ML estimates for materials that may not exist (not simulated directly)

ML-r2SCAN+rVV10 with HSE06 band edges gives a H interstitial defect (Hᵢ) in DyNaSe₂ (R3̄m) (in the growth limit that most favours this defect) (remark: further charges may be stable) a formation energy with Fermi level in mid gap of 1.96 eV.

ML-HSE06+D3 predicts that Ag₃In₃S₈Sn (R3̄m) has a predicted band gap of 0.99 eV.

ML-r2SCAN+rVV10 predicts that a film of Gd₂O₃(110) on BaO₂(001) (remark: this method failed a lab check) has a work of separation of 0.86 J/m².

ML-r2SCAN+rVV10 gives Ag₂BaSe₄Sn (Ama2) a hole mass of 0.71 m_e.

ML-r2SCAN, quasi-harmonic to first order predicts that Ba₂O₇Ta₂ (C2/m) has a mean linear thermal expansion at 300 K by r2SCAN of 3.9 10⁻⁶/K.

ML-r2SCAN+rVV10 with HSE06 band edges predicts that B₄C(010) covered by NbGe₂(0001) (remark: this method failed a lab check) has an electron barrier of 2.31 eV.

ML-r2SCAN meta-GGA gives HfNiZn₁₁ (P3̄m1) a plasma frequency of 4.64 eV.

ML-r2SCAN+rVV10 gives glassy Hf₀.₅₂Al₀.₃₅Si₀.₁₃Ox (remark: a learned potential made the glass) a formation energy of -3.45 eV/atom.

ML-HSE06 hybrid DFT gives Ca₂FeO₆Os(0 1 0) (Pna2₁) (from the bulk band edges) an ionization energy of 6.19 eV.

ML-r2SCAN meta-GGA gives ordered Ba₀.₄Ca₀.₆O(0 0 1) (I4/mmm) an ionization energy of 3.12 eV.

an ML model of a learned potential predicts that amorphous Al50Si44La6 oxynitride with 15% N has a density of 2.99 g/cm³.

ML-r2SCAN+rVV10 gives a neutral Sb vacancy in Ga2SbAs (P-4m2) (Sb-rich) a formation energy of 2.83 eV.